| formula | symmetry | case | theory | result |
|---|---|---|---|---|
| monoclinic KTh2P3O12 | C2/c, no. 15 | - | ML-HSE06 | bandgap calculated with spin–orbit coupling (SOC) 6.90 eV |
| ZrV2O7 | R-3 | at 300 K | ML-r2SCAN | tunnelling contribution as a percentage of thermal conductivity 36.5 |
| hexagonal Sr3AsN | P63/mmc, no. 194 | - | ML-r2SCAN + spin-orbit coupling | k-linear conduction-band spin-splitting coefficient 0.0000 eV Å |
| trigonal ordered Mg0.5Cd0.5Se | P3m1, no. 156 | - | ML-r2SCAN+rVV10 | bulk modulus under hydrostatic loading 53 GPa |
| monoclinic Li11In12Ge2P23 | Pm, no. 6 | - | ML-r2SCANh | volume per atom 21.0 A^3/atom |
| orthorhombic Pd9Cd2Sc12Li | Cmmm, no. 65 | - | ML-r2SCAN | interband imaginary permittivity ε″ at 5 eV 11.3 |
| orthorhombic Al6TiB6P2O26 | Immm, no. 71 | - | ML-r2SCAN + spin-orbit coupling | band gap Eg including spin-orbit coupling (r2SCAN) 2.60 eV |
| hexagonal GdYH2I4 | P-6m2, no. 187 | - | ML-r2SCAN+rVV10 | crystal density 5.87 g/cm3 |
| tetragonal Ag2Sc5Ge | I4/mcm, no. 140 | - | ML-r2SCAN | mean imaginary part of the interband dielectric function from 800 to 2500 nm 38.1 |
| orthorhombic Pt2NiSrO6 | Cmmm, no. 65 | - | ML-r2SCAN | reflectivity below the band gap 0.236 |
| monoclinic GaAg | C2/m, no. 12 | - | ML-r2SCAN | interconnect figure of merit ρλ 11.5 ×10⁻¹⁶ Ω m² |
| trigonal V2MoN3 | P-3m1, no. 164 | - | ML-r2SCAN | site magnetic moment (max.) 1.11 μ_B |